According to ML-r2SCAN, Rh$_{3}$Cu$_{13}$ (Amm2) has a (ρλ)_max (worst transport axis) of 16.1 ×10⁻¹⁶ Ω m².
At the ML-r2SCAN level, Ta$_{3}$C (R$\bar{3}$m) shows a (ρλ)_max (worst transport axis) of 15.6 ×10⁻¹⁶ Ω m².
At the ML-r2SCAN level, Hf$_{2}$Sc$_{9}$Al$_{2}$Ni$_{10}$ (P$\bar{3}$m1) shows a (ρλ)_max (worst transport axis) of 20.8 ×10⁻¹⁶ Ω m².
According to ML-r2SCAN, BaAu$_{6}$Sn$_{2}$ (P4/mmm) has a (ρλ)_max (worst transport axis) of 23.0 ×10⁻¹⁶ Ω m².
According to ML-r2SCAN, Rh3As5 (Cmmm) has a (ρλ)_max (worst transport axis) of 39.5 ×10⁻¹⁶ Ω m².
At the ML-r2SCAN level, HfZr8Os3B12 (Pmm2) shows a (ρλ)_max (worst transport axis) of 66 ×10⁻¹⁶ Ω m².
According to ML-r2SCAN, Sc$_{2}$NiPd$_{3}$Sn$_{4}$ (P$\bar{4}$m2) has a (ρλ)_max (worst transport axis) of 15.4 ×10⁻¹⁶ Ω m².
According to ML-r2SCAN, SrZnIn (P-62m) has a (ρλ)_max (worst transport axis) of 26.6 ×10⁻¹⁶ Ω m².
According to ML-r2SCAN, Nb2NiGe (P21/m) has a (ρλ)_max (worst transport axis) of 20.3 ×10⁻¹⁶ Ω m².
According to ML-r2SCAN, C$_{4}$NiPdAs$_{2}$ (Pm) has a (ρλ)_max (worst transport axis) of 56 ×10⁻¹⁶ Ω m².
According to ML-r2SCAN, Ca2RhPt2 (Immm) has a (ρλ)_max (worst transport axis) of 79 ×10⁻¹⁶ Ω m².
According to ML-r2SCAN, Sm3Pd7Ga4 (C2/m) has a (ρλ)_max (worst transport axis) of 29.8 ×10⁻¹⁶ Ω m².
According to ML-r2SCAN, LaPd$_{2}$Ag$_{2}$ (C2/m) has a (ρλ)_max (worst transport axis) of 23.3 ×10⁻¹⁶ Ω m².
At the ML-r2SCAN level, La8HfNi3Sn2Rh6 (Cmmm) shows a (ρλ)_max (worst transport axis) of 41.2 ×10⁻¹⁶ Ω m².
At the ML-r2SCAN level, CePtAl6 (P4/mmm) shows a (ρλ)_max (worst transport axis) of 30.1 ×10⁻¹⁶ Ω m².
According to ML-r2SCAN, Hf9Zr2Sc9Zn12Si8 (P3m1) has a (ρλ)_max (worst transport axis) of 63 ×10⁻¹⁶ Ω m².
At the ML-r2SCAN level, Ag4Ga (I4/mmm) shows a (ρλ)_max (worst transport axis) of 10.9 ×10⁻¹⁶ Ω m².
At the ML-r2SCAN level, NbBe$_{2}$ (P6$_{3}$/mmc) shows a (ρλ)_max (worst transport axis) of 20.6 ×10⁻¹⁶ Ω m².
At the ML-r2SCAN level, W$_{2}$Ni$_{3}$Si (R$\bar{3}$m) shows a (ρλ)_max (worst transport axis) of 16.4 ×10⁻¹⁶ Ω m².
At the ML-r2SCAN level, Mg$_{2}$AlRuAs$_{2}$ (Ibam) shows a (ρλ)_max (worst transport axis) of 56 ×10⁻¹⁶ Ω m².
According to ML-r2SCAN, La$_{2}$ScHfP$_{4}$ (P2/m) has a (ρλ)_max (worst transport axis) of 26.4 ×10⁻¹⁶ Ω m².
At the ML-r2SCAN level, Ho2Pt (P-62m) shows a (ρλ)_max (worst transport axis) of 32.2 ×10⁻¹⁶ Ω m².
At the ML-r2SCAN+rVV10 level, Ac$_{6}$GeAs$_{3}$P$_{2}$ (C2/m) shows a (ρλ)_max (worst transport axis) of 55 ×10⁻¹⁶ Ω m².
According to ML-r2SCAN, La$_{2}$Ru$_{2}$Ga (C2/c) has a (ρλ)_max (worst transport axis) of 40.1 ×10⁻¹⁶ Ω m².